Learned estimates of DFT results (not calculations).

Calculations on the VSe2/MoSSe monolayer (S side down) contact with ML-r2SCAN+rVV10 yield a rigid work of separation of 0.31 J m⁻².